Output of a DFT surrogate for real and hypothetical materials (not first-principles results):

Within ML-r2SCAN, crystalline Hf3TaC4 on amorphous HfSiO4 with 2 O/nm² between them (remark: a learned potential made the glass; this method failed a lab check) is found to have an effective work function of 5.39 eV.

amorphous SiO2 covered by Re3Cr was studied in ML-r2SCAN (remark: a learned potential made the glass; this method failed a lab check), where its effective work function equals 4.22 eV.

amorphous HfO2 covered by W3Ba, interfacial oxygen 4.5 nm⁻² was studied in ML-r2SCAN (remark: a learned potential made the glass; this method failed a lab check), where its effective work function equals 3.38 eV.

Within ML-r2SCAN, amorphous Al2O3 covered by crystalline AuNb (remark: a learned potential made the glass; this method failed a lab check) is found to have an effective work function of 4.33 eV.

amorphous ZrO2 covered by Hf3Fe was studied in ML-r2SCAN (remark: a learned potential made the glass; this method failed a lab check), where its effective work function equals 3.68 eV.

Os3Sr on amorphous HfSiO4 with 2 O/nm² between them was studied in ML-r2SCAN (remark: a learned potential made the glass; this method failed a lab check), where its effective work function equals 3.76 eV.

Within ML-r2SCAN, amorphous HfSiO4 covered by AlGa (remark: a learned potential made the glass; this method failed a lab check) is found to have an effective work function of 4.05 eV.

amorphous ZrO2 covered by crystalline WN, interfacial oxygen 4.5 nm⁻² was studied in ML-r2SCAN (remark: a learned potential made the glass; this method failed a lab check), where its effective work function equals 4.56 eV.

amorphous ZrO2 covered by crystalline Ti, interfacial oxygen 7 nm⁻² was studied in ML-r2SCAN (remark: a learned potential made the glass; this method failed a lab check), where its effective work function equals 3.60 eV.

amorphous SiO2 covered by AlV was studied in ML-r2SCAN (remark: a learned potential made the glass; this method failed a lab check), where its effective work function equals 3.98 eV.

Within ML-r2SCAN, amorphous HfSiO4 covered by crystalline Nb3MoN4 (remark: a learned potential made the glass; this method failed a lab check) is found to have an effective work function of 4.04 eV.

amorphous ZrO2 covered by Bi3Os was studied in ML-r2SCAN (remark: a learned potential made the glass; this method failed a lab check), where its effective work function equals 4.31 eV.

amorphous Al2O3 covered by Ru3Sc was studied in ML-r2SCAN (remark: a learned potential made the glass; this method failed a lab check), where its effective work function equals 3.96 eV.

Within ML-r2SCAN, MoRe on amorphous ZrO2 (remark: a learned potential made the glass; this method failed a lab check) is found to have an effective work function of 4.08 eV.

amorphous Al2O3 covered by SrMg was studied in ML-r2SCAN (remark: a learned potential made the glass; this method failed a lab check), where its effective work function equals 3.27 eV.

Within ML-r2SCAN, largely disordered ScSr on amorphous HfO2 with 4.5 O/nm² between them (remark: a learned potential made the glass; this method failed a lab check) is found to have an effective work function of 3.30 eV.

crystalline TiZr on amorphous ZrO2 was studied in ML-r2SCAN (remark: a learned potential made the glass; this method failed a lab check), where its effective work function equals 3.59 eV.

Within ML-r2SCAN, amorphous ZrO2 covered by Ta3Mo (remark: a learned potential made the glass; this method failed a lab check) is found to have an effective work function of 3.96 eV.

Within ML-r2SCAN, amorphous HfSiO4 covered by largely disordered AgAl (remark: a learned potential made the glass; this method failed a lab check) is found to have an effective work function of 3.94 eV.

Within ML-r2SCAN, amorphous SiO2 covered by C3Rh (remark: a learned potential made the glass; this method failed a lab check) is found to have an effective work function of 4.30 eV.

Within ML-r2SCAN, amorphous ZrO2 covered by crystalline Os3Nb, interfacial oxygen 7 nm⁻² (remark: a learned potential made the glass; this method failed a lab check) is found to have an effective work function of 4.81 eV.

Within ML-r2SCAN, Ta3Rh on amorphous HfSiO4 (remark: a learned potential made the glass; this method failed a lab check) is found to have an effective work function of 4.18 eV.

amorphous Al2O3 covered by crystalline Mo3NbN4 was studied in ML-r2SCAN (remark: a learned potential made the glass; this method failed a lab check), where its effective work function equals 3.59 eV.

Within ML-r2SCAN, crystalline AlWC2 on amorphous ZrO2 (remark: a learned potential made the glass; this method failed a lab check) is found to have an effective work function of 4.28 eV.